ML-r2SCAN meta-GGA gives the hexagonal Ta5Al3N(10-11) surface (space group P63/mcm) a work function φ of 4.07 eV.
ML-r2SCAN meta-GGA gives tetragonal LaIn4 (space group I4/mmm) an electrical resistivity at 300 K of 39.1 μΩ·cm.
ML-r2SCAN meta-GGA gives CsAgH2 (space group I-42d) an electron effective mass m* of 0.60 m_e.
ML-r²SCAN+rVV10 with HSE06 band edges predicts that R-3c Ga2O3(10-11) on Fm-3m LiI(100) has a VBO (Ga2O3 relative to LiI) of -2.64 eV.
ML-r²SCAN+rVV10 with HSE06 band edges predicts that a tetragonal copper gallium telluride (110)/rhombohedral RbTbSe2 (10-14) stack (remark: 4f levels left out) has a VBO (CuGaTe2 relative to RbTbSe2) of 0.97 eV.
ML-r2SCAN meta-GGA predicts that glassy Ni69Nb25W6 (remark: a learned potential made the glass) has a formation energy per atom of -0.06 eV/atom.
ML-RPBE gives the tetragonal KPd6Se2(101) surface (space group P4/mmm) an OH adsorption energy using the revised PBE functional of Hammer, Hansen and Nørskov of 0.39 eV.
ML-r²SCAN+rVV10 gives a tin (100)/lanthanum aluminate (10−10) stack (remark: this method failed a lab check) a W_sep of 0.67 J/m2.